These calculated values have been blurred a little, so none is exact.

For the 3D migration barrier of migration of the Li interstitial in diamond-cubic germanium (Fd-3m, No. 227, 1+ charge state), approximate DFT (r2SCAN) yields about 0.32 eV.
The approximate r²SCAN+rVV10 with HSE06 band edges prediction for the barrier height for electrons going from the bottom layer to the top layer of a MoSeS/BiTeCl heterobilayer is about 1.0 eV.
When amorphous ZrO2 on InAs (remark: a learned potential made the glass; this method failed its lab check) is treated with approximate r²SCAN with hybrid band edges, the valence band offset (barrier for holes) is about 2.61 eV.
The segregation energy normalized by the number of defects obtained with approximate r²SCAN (VASP, on a learned potential's structure, cutoff ev: 450, mesh ang: 32) for a Σ5 twist (100) grain boundary in Cu with S in hole 3 and C for its roomy atom and its tight atom taken out is -0.14 eV.
The approximate HSE06 + spin-orbit coupling number for the barrier height for electrons going from the first layer to the second layer of the junction between InxAl1−xN (x = 0.375) and AlN (substrate: GaN(0001)) is 1.99 eV.
In this work, the work per unit area to separate the interface without relaxation for a-ZrO2 covered by crystalline IrPd, interfacial oxygen 2 nm⁻² (remark: a learned potential made the glass) at the approximate DFT (r2SCAN) level is 0.87 J/m².
The E(solute at interface) − E(solute in bulk In0.5Ga0.5As) for iron substituted for gallium or indium at the interface between In0.5Ga0.5As and the InP(001) substrate (areal density 1.43 × 10¹⁴ cm⁻²), according to approximate DFT (r2SCAN), is 0.02 eV.
Method: approximate DFT (r2SCAN); property: E(solute at interface) − E(solute in bulk Al0.5Ga0.5As); structure: the Al0.5Ga0.5As/GaAs(001) heterostructure with an interfacial As atom replaced by Bi (areal density 0.78 × 10¹⁴ cm⁻²); value: -0.19 eV.
Within the approximate DFT (r2SCAN) approximation, the E_seg (from bulk Si) for interstitial copper at the interface of germanium grown on (001)-oriented silicon (areal density 0.84 × 10¹⁴ cm⁻²) (remark: another sort of site lies lower) takes the value 0.14 eV.
